Approximate values from a learned model for possibly hypothetical materials (not first-principles results)

When the (001) surface of EuIrGa in P4/nmm is calculated with ML-r²SCAN, the electron work function is 2.36 eV.